* PPtS (space group Pnna): ML-r2SCAN+rVV10 elastic constant (C33) 171 GPa